Machine-learning estimates, not calculations

ML-estimated DFT-HSE06 predicts that a Ni interstitial adjacent to Ag incorporated on the Hf sublattice in monoclinic HfO₂ (space group P2₁/c, no. 14) has an E_b for neutral pair from neutral constituents (energy released on pairing) of 5.33 eV.

ML-estimated DFT-HSE06 gives Li on Al's site next to interstitial O in α-Al2O3 (space group R-3c) an E_b for Li_Al′ + Oᵢ• ⇌ (Li_Al-Oᵢ)× (energy released on pairing) of 2.12 eV.

surrogate DFT-HSE06 predicts that Ba incorporated on the Si sublattice adjacent to Au incorporated on the Si sublattice in 4H-SiC (space group P6₃mc, no. 186) has an E_b for Au_Si′′ + Ba_Si′′ ⇌ (Au_Si-Ba_Si)′′′′ (energy released on pairing) of -0.87 eV.

estimated DFT-HSE06 predicts that a Fe interstitial adjacent to a Fe interstitial in Si has an E_b for Fermi energy at the valence band edge (energy released on pairing) of 0 eV.

ML-predicted DFT-HSE06 predicts that a N self-interstitial adjacent to C incorporated on the N sublattice in AlN has an E_b for Fermi energy at the conduction band edge (energy released on pairing) of -1.2 eV.

surrogate DFT-HSE06 gives As on Hf's site next to interstitial F in HfSiO4 (space group I41/amd) an E_b for As_Hf• + Fᵢ• ⇌ (As_Hf-Fᵢ)•• (energy released on pairing) of -0.01 eV.

ML-estimated DFT-HSE06 predicts that B on Ga's site next to Be on Ga's site in zinc-blende GaAs (space group F-43m) has an E_b for neutral pair from neutral constituents (energy released on pairing) of -0.07 eV.

estimated DFT-HSE06 gives Cl on N's site next to La on Ga's site in wurtzite GaN (space group P63mc) an E_b for Fermi energy at the conduction band edge (energy released on pairing) of 0.28 eV.

ML-DFT-HSE06 predicts that Li incorporated on the Si sublattice adjacent to Hf incorporated on the Si sublattice in alpha-quartz SiO₂ has an E_b for Hf_Si× + Li_Si′ ⇌ (Hf_Si-Li_Si)′ (energy released on pairing) of 1.76 eV.

ML-DFT-HSE06 gives I on O's site next to Li on Zr's site in monoclinic ZrO2 (space group P21/c) an E_b for neutral pair from neutral constituents (energy released on pairing) of 6.6 eV.

ML-predicted DFT-HSE06 gives Mg incorporated on the Zn sublattice adjacent to Al incorporated on the In sublattice in InGaZnO₄ (space group P2/m, no. 10) (alloy with ordered site occupancy) an E_b for Al_In• + Mg_Zn× ⇌ (Al_In-Mg_Zn)• (energy released on pairing) of 0.01 eV.

surrogate DFT-HSE06 gives K on Ga's site next to interstitial H in zinc-blende GaSb (space group F-43m) an E_b for neutral pair from neutral constituents (energy released on pairing) of 1.35 eV.

surrogate DFT-HSE06 predicts that Re incorporated on the Zr sublattice adjacent to Mg incorporated on the Zr sublattice in ordered Hf₀.₅Zr₀.₅O₂ (space group Pc, no. 7) (alloy with ordered site occupancy) has an E_b for Fermi energy at mid-gap (energy released on pairing) of 0.82 eV.

ML-estimated DFT-HSE06 predicts that a H interstitial adjacent to Ge incorporated on the Be sublattice in wurtzite BeO (space group P6₃mc, no. 186) has an E_b for Ge_Be′′ + Hᵢ′ ⇌ (Ge_Be-Hᵢ)′′′ (energy released on pairing) of -0.13 eV.

ML-DFT-HSE06 gives a K interstitial adjacent to C incorporated on the O sublattice in ZnO an E_b for C_O′ + Kᵢ• ⇌ (C_O-Kᵢ)× (energy released on pairing) of 0.82 eV.

estimated DFT-HSE06 gives a Li interstitial adjacent to P on a lattice site in Ge an E_b for Fermi energy at mid-gap (energy released on pairing) of -0.38 eV.

ML-predicted DFT-HSE06 gives Ti incorporated on the In sublattice adjacent to Si incorporated on the As sublattice in CuAu-I ordered In₀.₅Ga₀.₅As (alloy with ordered site occupancy) an E_b for Si_As′ + Ti_In• ⇌ (Si_As-Ti_In)× (energy released on pairing) of 0.45 eV.

ML-estimated DFT-HSE06 gives an In monovacancy adjacent to Lu incorporated on the In sublattice in InP an E_b for Lu_In× + V_In× + h⁺ ⇌ (Lu_In-V_In)• (energy released on pairing) of 0.39 eV.

ML-predicted DFT-HSE06 predicts that Zr incorporated on the Sn sublattice adjacent to N incorporated on the O sublattice in tetragonal rutile SnO₂ has an E_b for N_O× + Zr_Sn× ⇌ (N_O-Zr_Sn)× (energy released on pairing) of -0.21 eV.

ML-DFT-HSE06 predicts that Sb incorporated on the Ti sublattice adjacent to N incorporated on the O sublattice in anatase TiO₂ has an E_b for N_O••••• + Sb_Ti• ⇌ (N_O-Sb_Ti)•••••• (energy released on pairing) of -0.31 eV.

ML-DFT-HSE06 predicts that Ba on B's site next to C on As's site in cubic BAs (space group F-43m) has an E_b for Fermi energy at mid-gap (energy released on pairing) of 1.39 eV.

ML-predicted DFT-HSE06 gives Fe incorporated on the Ga sublattice adjacent to Fe incorporated on the Ga sublattice in β-Ga₂O₃ an E_b for neutral pair from neutral constituents (energy released on pairing) of 0.1 eV.

estimated DFT-HSE06 predicts that Sc on a lattice site adjacent to Ge on a lattice site in cubic diamond (C) has an E_b for Ge_C× + Sc_C′ ⇌ (Ge_C-Sc_C)′ (energy released on pairing) of -2 eV.

estimated DFT-HSE06 predicts that a H interstitial adjacent to a H interstitial in α-quartz GeO₂ (space group P3₁21, no. 152) has an E_b for Hᵢ• + Hᵢ• ⇌ (Hᵢ-Hᵢ)•• (energy released on pairing) of -0.67 eV.